ML estimates for materials that may not exist (not calculations).

- Ta10.4Zr9.2Si7Ti5.1O68.4 glass: ML-DFT (r2SCAN) (remark: a learned potential made the glass) static dielectric constant 15.6
- Hf21.8Ca9.1Ge5.5O63.6 glass: ML-DFT (r2SCAN) (remark: a learned potential made the glass) static dielectric constant 15.5
- Si18.6Ti12.2Y3O66.2 glass: ML-DFT (r2SCAN) (remark: a learned potential made the glass) static dielectric constant 9.1
- amorphous Ag50Nb45Zn5 oxide: ML-DFT (r2SCAN) (remark: a learned potential made the glass) static dielectric constant 23.0
- Sn25.5Zn7.3Ga3.6O63.6 glass: ML-DFT (r2SCAN) (remark: a learned potential made the glass) static dielectric constant 14.4
- Te20.1La15.8O64 glass: ML-DFT (r2SCAN) (remark: a learned potential made the glass) static dielectric constant 17.8
- Zn15.1In14.7Zr11O59.2 glass: ML-DFT (r2SCAN) (remark: a learned potential made the glass) static dielectric constant 17.7
- amorphous Zn37Sn33Ge30 oxide: ML-DFT (r2SCAN) (remark: a learned potential made the glass) static dielectric constant 12.4
- antimony-selenium-sulfur glass (15 at.% Sb, 46 at.% Se and 39 at.% S): ML-DFT (r2SCAN) (remark: a learned potential made the glass) static dielectric constant 11.0
- amorphous W39Al37Y16Hf8 oxynitride with 22% N: ML-DFT (r2SCAN) (remark: a learned potential made the glass) static dielectric constant 13.8
- Hf24.4Ba19.2O33.3N23.1 glass: ML-DFT (r2SCAN) (remark: a learned potential made the glass) static dielectric constant 17.1
- Hf29.1Lu8.2O47N15.7 glass: ML-DFT (r2SCAN) (remark: a learned potential made the glass) static dielectric constant 21.1